Approximate values from a learned model for materials that may not exist (not simulated directly):

Calculations on AgNbO3/SrTiO3 on KTaO3(001) with an ML model of a dielectric-dependent hybrid + spin-orbit coupling (remark: this method failed a lab check) yield a band offset VBM(first layer) − VBM(second layer) of 0.50 eV. With an ML model of a dielectric-dependent hybrid + spin-orbit coupling, we obtain for BaGeO3/YLuO3 on Ba0.5Sr0.5ZrO3(001) (remark: this method failed a lab check) a band offset VBM(first layer) − VBM(second layer) of -0.07 eV.